{"formula": "Sr₂Ga₃AuP₄", "sg": "No. 115", "xc": "ML-r2SCAN meta-GGA", "Drude plasma frequency [eV]": 3.80}
{"formula": "Y₆HfMg₂N₆", "sg": "No. 71", "xc": "ML-r2SCAN meta-GGA", "estimated energy band gap [eV]": 0.00}
{"formula": "TiPoO₄(114) slab", "sg": "No. 88", "xc": "ML-r2SCAN meta-GGA", "E_ads(C) from r2SCAN [eV]": 4.39}
{"formula": "YZn₃", "sg": "No. 62", "xc": "ML-r2SCAN meta-GGA", "K_0 [GPa]": 80}
{"formula": "Mg₁₆NiTi₁₅O₄₈", "sg": "No. 146", "xc": "ML-r2SCAN meta-GGA", "K_0 [GPa]": 179}
{"formula": "TeO₂ homobilayer", "xc": "ML-r²SCAN+rVV10", "remark": "this method failed a lab check", "ideal work of separation [J m-2]": 0.448}
{"formula": "amorphous TeO₂-doped TiO₂ (19 mol% TeO₂)", "xc": "ML-r²SCAN+rVV10", "remark": "a learned potential made the glass", "Young's modulus [GPa]": 96}
{"formula": "CrVW2O8", "sg": "C2/c", "xc": "ML-HSE06 hybrid DFT", "estimated energy band gap [eV]": 1.35}